Q: What does ML-r2SCAN+rVV10 give for amorphous (Ti0.75Hf0.25)O2 (remark: a learned potential made the glass)?
A: The ΔE_f is -3.42 eV atom⁻¹.

Q: What does ML-r2SCAN+rVV10 give for amorphous (Ti0.63Si0.37)O2 (remark: a learned potential made the glass)?
A: The ΔE_f is -3.15 eV atom⁻¹.

Task: estimate the ML-DFT-r2SCAN result for amorphous Fe34B58W8 (remark: a learned potential made the glass).
Answer: ΔE_f 0.03 eV atom⁻¹

Q: What does ML-DFT-r2SCAN give for amorphous Fe-B-P (39 at.% B and 12 at.% P, balance Fe) (remark: a learned potential made the glass)?
A: The ΔE_f is -0.02 eV atom⁻¹.

Q: What does ML-r2SCAN+rVV10 give for amorphous Ni20Sb10As7S63 (remark: a learned potential made the glass)?
A: The ΔE_f is -0.21 eV atom⁻¹.

Task: estimate the ML-r2SCAN+rVV10 result for amorphous Hf-Y-O (cation ratio Hf:Y = 83:17) (remark: a learned potential made the glass).
Answer: ΔE_f -3.77 eV atom⁻¹

Q: What does ML-r2SCAN+rVV10 give for amorphous Si52S24Te24 (remark: a learned potential made the glass)?
A: The ΔE_f is -0.13 eV atom⁻¹.

Q: What does ML-r2SCAN+rVV10 give for amorphous Lu21.2B13.5Y7.6O46.2N11.5 (remark: a learned potential made the glass)?
A: The ΔE_f is -3.04 eV atom⁻¹.

Q: What does ML-r2SCAN+rVV10 give for amorphous Sb29Ge31Si10Te30 (remark: a learned potential made the glass)?
A: The ΔE_f is 0.10 eV atom⁻¹.

Q: What does ML-r2SCAN+rVV10 give for amorphous Sb36Se64 (remark: a learned potential made the glass)?
A: The ΔE_f is -0.16 eV atom⁻¹.

Q: What does ML-r2SCAN+rVV10 give for amorphous hafnium barium tantalum oxide (Hf0.45Ba0.3Ta0.25O1.825) (remark: a learned potential made the glass)?
A: The ΔE_f is -3.47 eV atom⁻¹.

Task: estimate the ML-DFT-r2SCAN result for amorphous Fe-W-B-Si (26 at.% W, 14 at.% B and 13 at.% Si, balance Fe) (remark: a learned potential made the glass).
Answer: ΔE_f 0.08 eV atom⁻¹